Machine-learning estimates, not calculations

According to ML-predicted r²SCAN+rVV10, a TiSi(110)/SiO2(001) [I-42d] junction (remark: this method failed a lab check: work of separation) has an interface separation energy of 2.14 J m⁻².

According to ML-predicted r²SCAN+rVV10, a LiRhO2(0001)/LaGaO3(110) junction has an interface separation energy of 1.31 J m⁻².

At the ML-predicted r²SCAN+rVV10 level, a LuIr2(111)/WC(10-10) junction shows an interface separation energy of 4.21 J m⁻².

According to ML-predicted r²SCAN+rVV10, a tetragonal MoO2(100)/Ag(110) junction has an interface separation energy of 0.87 J m⁻².

At the ML-predicted r²SCAN+rVV10 level, Pm-3m BaMoO3(110) on P-3m1 Sm2O2Se(01-11) (remark: this method failed a lab check: work of separation) shows an interface separation energy of 1.32 J m⁻².

According to ML-predicted r²SCAN+rVV10, an Os(10-10)/ZnGeP2(100) junction (remark: this method failed a lab check: work of separation) has an interface separation energy of 2.99 J m⁻².

At the ML-predicted r²SCAN+rVV10 level, a CaAg(010)/rhombohedral Al2O3(0001) junction (remark: this method failed a lab check: work of separation) shows an interface separation energy of 2.26 J m⁻².

At the ML-predicted r²SCAN+rVV10 level, a CuAl2(110)/SnO2(101) junction (remark: this method failed a lab check: work of separation) shows an interface separation energy of 3.57 J m⁻².

At the ML-predicted r²SCAN+rVV10 level, a V5Si3(110)/Cr3C(010) junction shows an interface separation energy of 5.61 J m⁻².

At the ML-predicted r²SCAN+rVV10 level, a Hf5Si3(10-10)/CuInS2(110) junction (remark: this method failed a lab check: work of separation) shows an interface separation energy of 2.81 J m⁻².

At the ML-predicted r²SCAN+rVV10 level, Fm-3m Al(100) on Pm-3m NdCd(100) shows an interface separation energy of 2.17 J m⁻².

At the ML-predicted r²SCAN+rVV10 level, an InGaAs2(100) [zincblende (110)]/monoclinic Ga2O3(100) junction shows an interface separation energy of 0.41 J m⁻².

At the ML-predicted r²SCAN+rVV10 level, a V2C(010)/MgV2O6(001) junction (remark: this method failed a lab check: work of separation) shows an interface separation energy of 2.51 J m⁻².

At the ML-predicted r²SCAN+rVV10 level, an YAg(110)/Pt2Ge3(100) junction shows an interface separation energy of 2.93 J m⁻².

At the ML-predicted r²SCAN+rVV10 level, a ZrS2(0001)/cubic ZnS(111)B junction shows an interface separation energy of 0.31 J m⁻².

At the ML-predicted r²SCAN+rVV10 level, a TiTe2(0001)/AlF3(0001) junction (remark: this method failed a lab check: work of separation) shows an interface separation energy of 0.15 J m⁻².

According to ML-predicted r²SCAN+rVV10, P-4m2 CdZnTe2(100) [zincblende (110)] on R-3 ScCl3(0001) has an interface separation energy of 0.16 J m⁻².

At the ML-predicted r²SCAN+rVV10 level, a Nb5N6(0001)/SrGa4(112) junction shows an interface separation energy of 1.91 J m⁻².

At the ML-predicted r²SCAN+rVV10 level, the Zr-terminated Zr2SnC(0001)/NiAl(110) interface (remark: this method has passed no lab check, and failed one on pairs that react) shows a work of interfacial separation per unit area of 3.89 J m⁻².

According to ML-predicted r²SCAN+rVV10, Pm-3m RuAl(110) on Fm-3m HfN(100) has an interface separation energy of 3.18 J m⁻².

At the ML-predicted r²SCAN+rVV10 level, a Zr3O(10-11)/RuS2(100) junction (remark: this method failed a lab check: work of separation) shows an interface separation energy of 3.96 J m⁻².

According to ML-predicted r²SCAN+rVV10, a CaF2(111)/Cu2CdSiSe4(010) junction has an interface separation energy of 0.33 J m⁻².

According to ML-predicted r²SCAN+rVV10, a SiC2N4(110)/Li3Sb(110) junction has an interface separation energy of 1.11 J m⁻².

According to ML-predicted r²SCAN+rVV10, F-43m SiC(100) on Fm-3m NaI(100) has an interface separation energy of 0.97 J m⁻².